Estimates, from a fitted model

# ML-estimated bulk modulus [GPa]; ML-estimated formation enthalpy [eV/at.]; ML-estimated room-temperature thermal conductivity [W/(m K)]; ML-estimated mean atomic volume [Å³ per atom]
ZnS0.98O0.02, 78 -1.06 12.0 19.6
InCr4HO8, 205 -2.16 4.56 9.9
Sc2P, 93 -1.23 11.6 19.3
ClFeSe, 27.8 -0.72 3.46 21
La0.9Te0.1Cd, 47.1 -0.48 6.2 30
NbSr2O4, 138 -3.13 12.9 14.3
YS2, 84 -2.00 2.88 20
Fe2.98Ge0.02Sn0.98, 109 -0.01 12.1 14.0
HoAsS4, 44.8 -1.00 2.19 23
PbRuO2Br, 59 -1.04 1.60 17.8
BH2, 7.0 0.00 6.5 9.8
PdV, 191 -0.20 36.2 14.1
NiSn2Li2, 60 -0.39 35.1 17.2
In2MnH6, 28.5 0.11 3.29 11.5
CCa0.98O3Sr0.02, 70 -2.53 1.92 11.9
Sm0.2Tb0.8Br3, 24.0 -2.19 0.58 31